Estimates, from a fitted model

Columns: ML-estimated refractive index; ML-estimated Debye temperature Θ_D [K]; ML-estimated nanoindentation hardness [GPa]; ML-estimated energy gap [eV]
lithium lutetium holmium fluoride (LiLu₀.₉₉Ho₀.₀₁F₄), 1.47 360 2.42 10.92
RbYGa₆Se₉S₂, 2.43 220 3.14 2.53
ordered Rb₀.₅Na₃.₅ZnO₃, 1.67 360 2.61 3.03
K₂CaS₂O₈, 1.53 380 1.74 7.79
Mg(AsH₆)₂, 1.74 270 1.27 5.45
Rb2Zn2Mo3O12, 1.75 250 3.19 3.81
scandium cesium cadmium fluoride (ScCsCdF₆), 1.47 270 2.01 7.31
titanium beryllium aluminum oxide (Ti₆Be₃Al₂O₁₈), 2.09 720 10.8 3.89
Na₁₆Nb₂N₈O (R3̄), 2.06 410 3.36 2.13
BaH12I2O6, 1.64 210 0.84 4.43
scandium hydride (ScH₃), 2.74 710 6.8 2.38
Na₂BaS₂O₈, 1.58 380 1.91 7.39
Cs2SeBr6, 2.26 130 0.76 2.19
CaBAuO₄, 1.95 340 6.1 2.65
SrRe₂H₂O₉, 1.80 250 3.06 3.83
Ba₀.₉₈₆Te₀.₆₉₄₆Se₀.₀₆₀₄Sb₀.₂₅₉ (F4̄3m), 2.76 170 1.60 1.49
Ca₀.₀₀₆Mg₀.₀₁₄Ni₀.₉₇Cr₀.₀₀₂Fe₀.₀₀₈SiO₃, 1.79 650 10.1 4.20
Mg0.0532Cd0.0028Hf0.056Ga0.888Sb, 3.98 250 3.94 0.76
Zn₆Ge₃Bi₄H₆O₂₁, 1.98 320 4.22 3.15
rubidium indium titanium oxide (RbInTiO₄), 1.86 350 5.3 3.88
Sr₃Al₂Si₃S₁₂ (Ia3̄d), 2.19 350 4.02 3.81
Yb₀.₈In₀.₂V₂BiO₈, 2.13 360 5.6 2.65
Y3Ge6N11, 2.32 540 14.3 3.26
SrFeH₂O₂F₃, 1.67 380 2.91 2.91
cesium palladium lead bromide (CsPd₀.₀₅Pb₁.₉₅Br₅), 2.14 110 0.370 3.25
Ca2K2Sb2Se3O15, 1.70 310 3.04 4.29
RbHSe₂O₇, 1.61 230 1.47 4.53
SbI₅, 3.03 99 0.54 1.55
Ca1.03Mn0.84La0.0011Sr0.1139Zn0.015C2O6, 1.68 490 2.76 4.99
zirconium scandium oxide (Zr₀.₉₆Sc₀.₀₄O₁.₉₅₂₄), 2.23 580 11.0 5.42
Ca3AlSCl7, 1.72 260 1.65 5.18
SrIBr, 1.91 160 0.466 5.54